| Formula | Space group | Case | Method | Remark | Result |
|---|---|---|---|---|---|
| TiSi₂₁GePtO₄₈ | P312 | - | ML-r2SCAN | - | E_form -2.83 eV atom⁻¹ |
| Mg₅Zn₂As₂Se₄ | P3̄m1 | neutral missing Se atom (v_Se), Se-rich | ML-r²SCAN+rVV10 | - | formation enthalpy 4.54 eV |
| CaMgSi (calcium magnesium silicide) | Pnma | (101)-oriented surface, from the bulk band edges | ML-HSE06 | - | ionization potential 2.89 eV |
| monolayer PbI2 on Ag(111) | - | - | ML-r²SCAN+rVV10 | - | rigid work of separation 0.40 J/m2 |
| LiTlFe₄S₈ | F4̄3m | - | ML-r²SCAN+U | - | bulk elastic modulus 69 GPa |
| Zn₃Rh₂SnO₈ | C2/m | - | ML-r2SCAN | - | bulk elastic modulus 176 GPa |
| a-Fe₀.₅Ni₀.₂₇B₀.₁₉Si₀.₀₄ | - | - | ML-r2SCAN | a learned potential made the glass | ΔEf -0.04 eV atom⁻¹ |
| melt-quenched amorphous silicon scandium lanthanum oxynitride (Si₀.₅₈Sc₀.₂₅La₀.₁₇O₁.₀₆₉N₀.₄₈) | - | - | ML-r2SCAN | a learned potential made the glass | formation energy E_f -2.64 eV atom⁻¹ |
| Mg₄Se₃S | R3m | substitutional Br on the S site (Br_S) | an ML model of the study of a defect (r²SCAN+rVV10, against HSE06's band edges) | further charges may be stable | formation energy of the defect with the Fermi level at mid-gap, under growth conditions that favour it -0.45 eV |
| amorphous Bi65Ti29Ga6 oxide | - | - | ML-r2SCAN | a learned potential made the glass | zero-frequency dielectric constant 27.7 |
| Ti₃B₂Rh | P3̄m1 | (202̄1)-oriented surface | ML-r2SCAN | - | WF 4.01 eV |
| melt-quenched amorphous Te₀.₅₉Ge₀.₂₈Se₀.₁Si₀.₀₃ | - | - | ML-r²SCAN+rVV10 | a learned potential made the glass | density ρ 5.15 g cm⁻³ |
| antifluorite-structured Na₂O(111)–RuAl(110) interface | - | - | ML-r²SCAN+rVV10 with HSE06 band edges | - | n-type Schottky barrier height 2.46 eV |
| R-3m Sr3P2O8(01-12) on P63/mmc BaNiO3(11-20) | - | - | ML-r²SCAN+rVV10 with HSE06 band edges | - | valence-band offset (Sr₃P₂O₈ minus BaNiO₃) -0.03 eV |
| B-type pentoxide-structured Nb₂O₅(110)–Au(111) interface | - | - | ML-r²SCAN+rVV10 | this method failed a lab check | interfacial work of separation 0.68 J/m2 |
| melt-quenched amorphous Se₀.₅₃Sb₀.₃₇S₀.₀₆Ge₀.₀₄ | - | - | ML-r2SCAN | a learned potential made the glass | zero-frequency dielectric constant 24.7 |
| SiSr₂ | P2₁/c | - | ML-r²SCAN+rVV10 | without LO-TO splitting | highest optical phonon frequency at Γ 236 cm-1 |
| amorphous Ta54Co15B14Hf17 | - | - | ML-r2SCAN | a learned potential made the glass; the modulus is about 15% above a fully relaxed glass's | Young's modulus 150 GPa |
| VNi₃ on a ZnO(0001) substrate | - | - | ML-r2SCAN | - | interfacial energy σ 0.86 J/m2 |
| Zn₈Te₇Se | F4̄3m | Te-on-Zn antisite defect (Te_Zn) | ML-HSE06 | further charges may be stable | E(0/+1) - E_VBM 0.41 eV |
| monolayer SnS2 on Cr(100) | - | - | ML-r²SCAN+rVV10 | - | rigid work of separation 8.19 J/m2 |
| MnSn(PO₄)₂ | P2₁/m | (010)-oriented surface | ML-r²SCAN+U | - | ionization potential 7.02 eV |
| AgCrF₃ | Pmmn | - | ML-r2SCAN | - | effective mass of a hole (m*h) 5.1 mₑ |
| interface of GaAs₀.₁₂₅Sb₀.₈₇₅ with AlSb grown on Hg₀.₁₈₇₅Cd₀.₈₁₂₅Se(110) | - | - | ML-HSE06+SOC | this method failed a lab check | conduction-band offset (AlSb minus GaAs₀.₁₂₅Sb₀.₈₇₅) 0.65 eV |
| Ca₅Ti₂N₆ | P1̄ | neutral missing N atom (v_N), N-rich | ML-r2SCAN | - | formation enthalpy 3.62 eV |
| Sr₂V₃Po₈ | C2/m | neutral missing vanadium atom (Va_V), V-rich | ML-r²SCAN+U | - | formation enthalpy 1.79 eV |
| Ni₈MnS₈ | Fm3̄m | - | ML-r2SCAN | - | unscreened plasma frequency 2.59 eV |
| monolayer GaS on Cu3Au(111) | - | - | ML-r²SCAN+rVV10 | - | rigid work of separation 0.50 J/m2 |
| Sb2AsN | Pm | - | ML-r²SCAN+rVV10 | - | unscreened plasma frequency 1.59 eV |
| As₂TeO₈ | C2 | (101)-oriented surface | ML-r2SCAN | - | ionization potential 8.09 eV |
| K₄Fe₂S₅ | P1̄ | - | ML-HSE06 | - | optical permittivity ε_opt 4.04 |
| a-Fe₀.₈₅Co₀.₀₈B₀.₀₄P₀.₀₃ | - | - | ML-r2SCAN | a learned potential made the glass | density ρ 7.58 g cm⁻³ |